ML-DFT-r2SCAN gives ScPd deposited on InAlAs2 (110) a specific interfacial energy of 0.03 J m-2.
ML-r2SCAN+U predicts that MgMn3As8O16 in P-4m2 has a modulus of elasticity in shear of 21.0 GPa.